Estimated by a model fitted to DFT

{"formula": "4H-carborundum", "sg": "P6_3mc", "case": "copper at an interstitial site next to tellurium incorporated on the silicon sublattice (Cu_i–Te_Si)", "xc": "surrogate HSE06", "binding energy of the complex (energy cost of separating the pair) for Te_Si (q = 0) + Cu_i (q = -1) -> (Te_Si-Cu_i) (q = -1) [eV]": 0.7}